Properties predicted by machine learning for known or invented materials (not first-principles results):

We ran ML-r²SCAN on a-Ti₀.₅₁Si₀.₄₉O₁.₆₉N₀.₂₁ (remark: a learned potential made the glass) and found that its formation energy E_f is -2.71 eV per atom.
We ran ML-r²SCAN on Ba₅Ga₅Pb (P6̄m2) and found that its plasma frequency is 2.07 eV.
When the (100) surface plane of YIrGe₃ (I4mm) is calculated with ML-r²SCAN, the vacuum work function is 4.29 eV.
When BiAl7(BF4)8 (I-42m) is calculated with ML-HSE06, the estimated E_gap is 1.96 eV.